The numbers that follow are not calculations or measurements: all are machine-learned estimates of what the specified method would give. Some random noise has been added.

Estimated total neutral-cluster binding energy for a complex of one vacancy and two Ga on adjoining lattice sites in germanium (ML-estimated HSE06): 1.2 eV.
With exchange and correlation described by ML-estimated HSE06, the interstitial binding energy (relative to the existing neutral cluster and a distant neutral interstitial, positive if bound) for Si (Fd-3m) containing one Cr atom in an interstitial position attached to a vacancy whose nearest neighbours include one In is 1.8 eV.
For the vacancy-dopant cluster As4V in germanium with an extra Hf atom between lattice sites attached, we find the ML-estimated HSE06 trapping energy (energy released when the neutral cluster binds one more neutral interstitial) to be about 2.32 eV.
The ML-estimated HSE06 prediction for the total binding energy of the dopant-decorated vacancy CSV in Si (Fd-3m) (remark: all defects neutral) is about 3.5 eV.
The ML-estimated HSE06 number for the pair binding energy (neutral charge states, negative if unbound) of an interstitial Ta atom immediately neighbouring the Br_Ge substitutional defect in Ge is 2.2 eV.
The value we adopt for the ML-estimated HSE06 overall cluster binding energy (all species neutral, positive when more stable than the fully separated parts) of a vacancy with one Ge and three Al on neighbouring lattice sites in silicon is 4.0 eV.
Evaluating the interstitial trapping energy for a monovacancy with two Sb substituted in its first shell in silicon with an interstitial vanadium atom attached (remark: all defects neutral) with ML-estimated HSE06 gives 2.3 eV.
The ML-estimated HSE06 value of the defect-pair binding energy for a pair of adjacent defects in Si (Fd-3m) comprising interstitial vanadium and O at an interstitial site (remark: all defects neutral) is 0.1 eV.
The ML-estimated HSE06 value of the pair dissociation energy (energy needed to split the neutral pair into isolated neutral defects) for a complex of substitutional W and a single Co interstitial at nearest-neighbour separation in Si (Fd-3m) is 1.9 eV.
The pairwise binding energy obtained with ML-estimated HSE06 for substitutional Pd on the Ge site with an extra B atom between lattice sites as its nearest neighbour in germanium (remark: all defects neutral) is 2.9 eV.
Note that the ML-estimated HSE06 neutral-pair binding energy for silicon with one Sc atom in place of a host Si atom sitting right next to one S atom in place of a host Si atom is 2.8 eV.
The cluster binding energy (isolated neutral vacancy and dopants minus the neutral cluster) that ML-estimated HSE06 assigns to the vacancy-centred CS3V cluster in Ge (Fd-3m) is 6.93 eV.
ML-estimated HSE06 puts the sequential binding energy (energy with which the preformed neutral cluster holds one further neutral interstitial) for a monovacancy with three Se substituted in its first shell in Ge after capturing a single Zn interstitial at 2.5 eV.
When a single Ru interstitial bound to the SbV cluster in Si is treated with ML-estimated HSE06, the trap binding energy (last interstitial only, all species neutral, positive if trapped) is about 3.8 eV.
Our ML-estimated HSE06 estimate of the pairing energy (isolated neutral defects minus neutral pair, positive if bound) for a defect pair in Si (Fd-3m) with H on a host lattice site next to the Sc_i defect is 2.9 eV.
Within the ML-estimated HSE06 approximation, the total complex binding energy (summed formation energies of the neutral constituents minus that of the neutral cluster) for a dopant-vacancy complex of composition NAs3V in Ge takes the value 6.1 eV.
